# Neural-network predictions for real and hypothetical materials (not calculations)

rhombohedral ScAg₃Te₃ (R3̄) by ML-DFT-r2SCAN => electron density of states mass 1.93 m_e
orthorhombic KSrAlF₆ (Imma) by ML-DFT-r2SCAN => electron density of states mass 0.59 m_e